README: all listed values are machine-learned estimates of what the stated method would give and should not be cited as calculations or measurements. Some random noise has been added.

This section concerns an extra C atom between lattice sites directly beside an interstitial W atom in SiGe (F-43m) (remark: all defects neutral), whose pair binding energy in ML-HSE06 is about 1.4 eV.
ML-HSE06 | a single O interstitial bound to the vacancy-dopant cluster B3V in germanium | trap binding energy (last interstitial only, all species neutral, positive if trapped) | 2.8 eV
The total binding energy (fully separated minus clustered, neutral charge states throughout) obtained with ML-HSE06 for a vacant site bordered by one Sn and two C in substitutional positions in germanium is about 1.0 eV.
The table lists the ML-HSE06 binding energy (energy released when two neutral defects form a neutral pair) for an extra Na atom between lattice sites and substitutional Ba in adjacent positions in the Ge lattice as 2.0 eV.
ML-HSE06 defect-pair binding energy (all species neutral, positive for attraction) for the nearest-neighbour configuration of substitutional Ga on the Si site and Ru at an interstitial site in SiGe, ordered as zinc blende (the real alloy is random): about 1.2 eV.
